1. Zn₃Nb₃C (No. 227), neutral C vacancy, μ_C at the C-rich limit: ML-r2SCAN meta-GGA formation energy E_f 2.29 eV
2. CuAl2Ti3Se8 (R3m): ML-r2SCAN meta-GGA elastic shear modulus 32.6 GPa